Estimates from a network trained on simulations.

[ML-r2SCAN+U] NiZn₈Ca₇O₁₆ (space group P1, triclinic): bulk modulus = 115 GPa
[an ML model of a dielectric-dependent hybrid with spin–orbit coupling] AgNbO₃/K₀.₅Ag₀.₅Nb₀.₇₅Sb₀.₂₅O₃ heterojunction on a (001) SrTiO₃ substrate (remark: this method failed a lab check): hole barrier from the first layer into the second = 0.64 eV
[an ML model of a dielectric-dependent hybrid with spin–orbit coupling] NaTaO₃/LaSc₀.₇₅Al₀.₂₅O₃ heterojunction on a (001) NdScO₃ substrate (remark: this method failed a lab check): hole barrier from the first layer into the second = -0.02 eV
[ML-DFT (r2SCAN)] Mg2MnTi2Te6 (space group C2/m): formation energy = -0.82 eV per atom
[ML-r2SCAN+rVV10 with HSE06 band edges] CaF₂(110) covered by Ni(001): electron barrier = 4.11 eV
[ML-r2SCAN+rVV10 with HSE06 band edges] ZrS2 (space group R-3m), Sc on Zr's site, in the growth that favours it most (remark: further charges may be stable): formation energy with Fermi level in mid gap = 0.65 eV
[ML-r2SCAN+rVV10] LiAlH8N4 (space group P21/c): shear modulus = 8.2 GPa
[ML-DFT (r2SCAN)] W₂Zn₃Ca₃O₁₂ (space group Ia-3d, cubic) (remark: without LO-TO splitting): highest zone-center phonon = 846 cm⁻¹
[ML-r2SCAN+rVV10] Ti-terminated Ti₅Si₃(10−11) covered by CuAu(101) (remark: this method failed a lab check): work of separation = 3.23 J/m²
[ML-HSE06 with spin–orbit coupling] MgTe/CdTe₀.₈₇₅S₀.₁₂₅ heterojunction on a (001) CdTe substrate (remark: this method failed a lab check): hole barrier from the first layer into the second = -0.60 eV
[ML-r2SCAN+rVV10 with HSE06 band edges] Fm-3m Li₂S(111) on Pbam PbZrO₃(100): valence offset (film less substrate) = -0.11 eV
[ML-DFT (r2SCAN)] InAlAs₂(110) with a HfSi overlayer: interface energy = 1.05 J/m²
[ML-r2SCAN+rVV10] amorphous Ge45Si14Se41 (remark: a learned potential made the glass): density = 4.43 g/cm³
[ML-r2SCAN with hybrid band edges] film of a-Ti₀.₇Sr₀.₃O₁.₇ on GaAs (remark: a learned potential made the glass; this method failed a lab check): electron barrier = 1.19 eV
[ML-r2SCAN with HSE06 band edges] cubic InKRb₂F₆, Kᵢ, under the most favorable growth conditions for the defect (remark: further charges may be stable): formation energy with Fermi level in mid gap = -0.33 eV
[ML-r2SCAN with HSE06's shift] a-(SiO₂)₀.₉₁₃(La₂O₃)₀.₀₈₇ (remark: a learned potential made the glass; this method failed a lab check): predicted Tauc gap = 6.60 eV